| Compound | Theory | Valence offset (film less substrate) [eV] |
|---|---|---|
| Fm-3m CaTe(100) on F-43m AgI(100) | ML-r2SCAN+rVV10 with HSE06 band edges | 0.57 |